formula, symmetry, case, theory, remark, transition level above valence band (+1/0) [eV]
Al4SbP3, P-43m, P on Al's site, ML-HSE06, further charges may be stable, 1.10
Hf2TiS6, "C2/m, No. 12", N_S center, ML-r²SCAN+rVV10 with HSE06 band edges, further charges may be stable, 0.04
Li2HgO2, "I4/mmm, No. 139", v_O center, ML-HSE06, further charges may be stable, 1.18
Li8Nb2O9, "P-1, No. 2", O_i center, ML-HSE06, further charges may be stable, 1.36